We used a machine-learned model to estimate what the named method would give for every value below; these are not calculations or measurements. Some random noise has been added.

With estimated HSE06, the interstitial trapping energy for the defect in Si made by adding the Co interstitial to a vacancy whose nearest neighbours include two In (remark: all defects neutral) is 2.3 eV.
Turning to the Ge_Si substitutional defect as a nearest neighbour of the Sc-on-Si substitution in Si (Fd-3m), the estimated HSE06 neutral complex binding energy amounts to about 0.0 eV.
For N on the Si sublattice placed at the YRh2-on-Si(001) interface (remark: an idealized interface), we find the estimated r2SCAN segregation energy (minimum dopant energy over interface sites minus its energy within the semiconductor) to be -2.5 eV.
The estimated HSE06 result for the trap binding energy (last interstitial only, all species neutral, positive if trapped) of the In3V complex in Ge after capturing one Mo atom in an interstitial position is about 1.8 eV.
With the estimated HSE06 functional, the pairing energy (isolated neutral defects minus neutral pair, positive if bound) for a single S atom replacing N and a single Co atom replacing B on neighbouring sites in cubic BN works out to about 1.9 eV.
This section concerns the Ag(111)/rhombohedral perovskite-type LaAlO3(10-14) junction incorporating F at an areal density of 4.9 nm^-2 (remark: not checked against measurements), whose work of separation after relaxation in estimated r2SCAN is 1.5 J/m².
Estimated HSE06 association energy (energy released on pairing, with all species neutral) for the nearest-neighbour configuration of the Nb_i defect and the Zr interstitial in BN (P63/mmc): about 2.5 eV.
Estimated r2SCAN | the Ag(001)/B-type pentoxide-type Nb2O5(111) boundary decorated with 6.0 C atoms per square nanometre (remark: not checked against measurements) | film-substrate work of separation (including relaxation, with the impurity remaining on the surface where it is more stable) | 0.24 J/m²
For the neutral-pair binding energy of the 1NN complex of the Ni-on-Ge substitution with a single Sc atom replacing Ge in SiGe, ordered as zinc blende (the real alloy is random), estimated HSE06 yields 0.84 eV.
Question: For one Pd atom in an interstitial position and a vacant S site on neighbouring sites in zinc-blende ZnS, what is the association energy (energy released on pairing, with all species neutral) in estimated HSE06? Answer: 3.4 eV.
In the estimated r2SCAN description of Ag(111) on baddeleyite-type ZrO2(-111) with 9.8 atoms/nm² of Cl where the two meet (remark: not checked against measurements), the relaxed separation work is 0.0 J/m².
If estimated HSE06 is used for a complex of the Li_Ge substitutional defect and one As atom in place of a host Ge atom at nearest-neighbour separation in germanium, the resulting binding energy (drop in energy from two distant neutral defects to one neutral pair) is about 2.1 eV.
Result for the Ni(001)-on-N-ended ε-TaN-type TaN(11-21) interface carrying Cr at 0.24 monolayer coverage (remark: this method has passed no lab check, and failed one on pairs that react), estimated r2SCAN+rVV10 level, relaxed separation work: 3.3 J/m².
For the dopant segregation energy (positive if the dopant prefers the semiconductor interior to every interface site) for substitutional C at an interface site in the ScGe/SiGe(001) stack (remark: an idealized interface), the estimated r2SCAN value is -0.3 eV.
This section concerns Na(110) in contact with bixbyite-type Sc2O3(110) across an interface containing 4.4e14 F atoms per square centimetre (remark: this method failed a lab check: a work of adhesion's change between two substrates), whose work of separation in estimated r2SCAN+rVV10 is 1.2 J/m2.
